Estimates, from a fitted model

Columns: ML-estimated c-axis lattice constant [Å]; ML-estimated shear modulus μ [GPa]; ML-estimated average atomic volume [Å^3]; ML-estimated Debye temperature [kelvin]
HgAl2Te4 [I-4] is 11.49 18.0 31.3 180
LaNi₂P₁.₄₃Ge₀.₅₇ [I4/mmm] is 10.81 61 16.08 390
Ca2F13H4Sb [P4322] is 10.35 13.7 11.76 300
CeFeSi₃ [I4mm] is 9.50 72 16.55 430
Ca0.06Pr0.94AuSb [P63/mmc] is 11.21 36.2 25.3 220
Y₀.₃₄Ho₀.₆₆ [P6₃/mmc] is 8.22 25.7 31.6 200
ZrBCo0.1Ni0.9 [P-62m] is 3.876 107 12.34 490
Ag₀.₉₇Zn₀.₀₃ [P6₃/mmc] is 6.96 30.8 17.02 230